Output of a DFT surrogate for real and hypothetical materials (not calculations)

monoclinic Sr₆In₄SO₁₅ (#15) by ML-r2SCAN meta-GGA -> hole mass 3.4 m_e